Estimates for ideal, clean interfaces

ML-predicted r2SCAN+rVV10 run on Fe₄N (110) (Pm3̄m) on top of Rb₂HgO₂ (110) (I4/mmm) (remark: this method failed a lab check: work of separation) finished: work of separation = 2.03 J/m²
ML-predicted r2SCAN+rVV10 run on ZrB₂ (0001) (P6/mmm) on top of Sr₂PdO₃ (001) (Immm) (remark: this method failed a lab check: work of separation) finished: work of separation = 2.88 J/m²
ML-predicted r2SCAN+rVV10 run on CoSi (110) (P2₁3) on top of ScAlO₃ (100) (Pnma) (remark: this method failed a lab check: work of separation) finished: work of separation = 1.3 J/m²
ML-predicted r2SCAN+rVV10 run on Fm-3m Cu(100) on Fm-3m AcH2(111) finished: work of separation = 1.85 J/m²
ML-predicted r2SCAN+rVV10 run on Mo₃Al₂C (100) (P4₁32) on top of KBr (100) (Fm3̄m) (remark: this method failed a lab check: work of separation) finished: work of separation = 0.72 J/m²
ML-predicted r2SCAN+rVV10 run on P213 FeSi(100) on Fm-3m RbBr(100) finished: work of separation = 0.42 J/m²
ML-predicted r2SCAN+rVV10 run on Y (0001)/Ti-terminated PbTiO₃ (100) stack (remark: this method failed a lab check: a work of adhesion's change between two substrates) finished: work of separation = 2.92 J/m²
ML-predicted r2SCAN+rVV10 run on Ti₃Ge (101) (I4̄) on top of GaN (112̄0) (P6₃mc) (remark: this method failed a lab check: work of separation) finished: work of separation = 3.34 J/m²
ML-predicted r2SCAN+rVV10 run on MgF₂ (110) (P4₂/mnm) on top of BaAu₂P₄ (001) (Fddd) finished: work of separation = 0.5 J/m²
ML-predicted r2SCAN+rVV10 run on MgBr₂ (0001) (P3̄m1) on top of Si (110) (Fd3̄m) finished: work of separation = 0.2 J/m²
ML-predicted r2SCAN+rVV10 run on Fm-3m HfC(100) on I41/amd BaCu2O2(112) (remark: this method failed a lab check: work of separation) finished: work of separation = 1.45 J/m²
ML-predicted r2SCAN+rVV10 run on F-43m BN(110) on Pnma Ba3GeO(010) finished: work of separation = 0.85 J/m²
ML-predicted r2SCAN+rVV10 run on W (100) (Im3̄m) on top of PtGe (001) (Pnma) finished: work of separation = 4.3 J/m²
ML-predicted r2SCAN+rVV10 run on Fm-3m Au(100) on R-3m BaGeF6(11-20) (remark: this method failed a lab check: work of separation) finished: work of separation = 0.36 J/m²
ML-predicted r2SCAN+rVV10 run on Cu₃TaSe₄ (100) (P4̄3m) on top of BaWO₄ (001) (I4₁/a) finished: work of separation = 0.73 J/m²
ML-predicted r2SCAN+rVV10 run on Rh₂P (100) (Fm3̄m) on top of ScSb (100) (Fm3̄m) finished: work of separation = 3.09 J/m²